Estimates, from a fitted model

For each compound: ML-estimated bulk modulus B [GPa]; ML-estimated thermal conductivity k [W/(m K)]; ML-estimated highest phonon frequency [cm⁻¹]; ML-estimated melting point T_m [kelvin]; ML-estimated formation enthalpy [eV/at.]
magnesium iron oxide (Mg₀.₄₂Fe₂.₅₈O₄), 184 7.4 686 1756 -1.87
tetragonal LaGa₄ intermetallic (P4/mbm, #127), 74 23 235 1169 -0.52
AsCuSn (P63/mmc), 65 15 209 792 -0.07
Mg₂SiH₂O₅, 70 6.3 2990 1315 -2.59
barium terbium titanium sulfide (Ba₂Tb₆Ti₈S₂₇), 69 0.65 404 1490 -1.87
rhombohedral ScCs₃H₆O₆ (R3̄c, #167), 23.7 0.9 2664 776 -1.76
NaC₆OF₅, 14.6 1.7 1853 538 -1.08
NbOP0.11I1.89 (C2), 28.9 1.3 673 977 -1.40